Surrogate-model predictions

Formula	System	Theory	Result
monoclinic ZrO₂	In(Zr)–Te(O) center	estimated HSE06	binding energy (positive if they attract) (between neutral defects) 2.04 eV
monoclinic HfO₂	P(O)–Hᵢ center	surrogate HSE06	binding energy (positive if they attract) (Fermi level at the conduction band's bottom) 0.13 eV
c-Si	Pd(Si)–Pt(Si) center	ML-predicted HSE06	binding energy (positive if they attract) (Pd_Si(0) + Pt_Si(-1) → Pd_Si–Pt_Si(-1)) 1.23 eV
wurtzite GaN	Be(Ga)–Gaᵢ center	surrogate HSE06	binding energy (positive if they attract) (Be_Ga(-1) + Ga_i(+1) → Be_Ga–Ga_i(0)) 2.3 eV